Machine-learning estimates (not first-principles results):

At the ML-r²SCAN with HSE06 band edges level, an YC2/diamond(001) Schottky junction (remark: this method failed a lab check) shows an electron Schottky barrier of 4.44 eV. According to ML-r²SCAN with HSE06 band edges, Sc3In on AlGaSb2(110) (remark: this method failed a lab check) has an electron Schottky barrier of 0.27 eV. At the ML-r²SCAN with HSE06 band edges level, Cr3Si on α-Ga2O3(0001) (remark: this method failed a lab check) shows an electron Schottky barrier of 0.58 eV. According to ML-r²SCAN with HSE06 band edges, a ZrB12/GaP(110) Schottky junction (remark: this method failed a lab check) has an electron Schottky barrier of 0.93 eV. According to ML-r²SCAN with HSE06 band edges, a TiSi/c-BN(110) Schottky junction (remark: this method failed a lab check) has an electron Schottky barrier of 3.19 eV. According to ML-r²SCAN with HSE06 band edges, an ErAu2/SiGe(001) Schottky junction (remark: this method failed a lab check; 4f levels left out) has an electron Schottky barrier of 0.41 eV. According to ML-r²SCAN with HSE06 band edges, a CuSe2/AlAs(110) Schottky junction (remark: this method failed a lab check) has an electron Schottky barrier of 1.03 eV. According to ML-r²SCAN with HSE06 band edges, an ErAu2/diamond(111) Schottky junction (remark: this method failed a lab check; 4f levels left out) has an electron Schottky barrier of 4.12 eV. According to ML-r²SCAN with HSE06 band edges, a Ta3B4/4H-SiC(000-1) Schottky junction (remark: this method failed a lab check) has an electron Schottky barrier of 0.88 eV. At the ML-r²SCAN with HSE06 band edges level, CrB2 on Si(110), with segregated Te (remark: this method failed a lab check) shows an electron Schottky barrier of 0.24 eV. At the ML-r²SCAN with HSE06 band edges level, Ti3Cu4 on Ge(001) (remark: this method failed a lab check) shows an electron Schottky barrier of 0.47 eV. According to ML-r²SCAN with HSE06 band edges, a Sr/GaN(000-1) Schottky junction (remark: this method failed a lab check) has an electron Schottky barrier of 1.60 eV.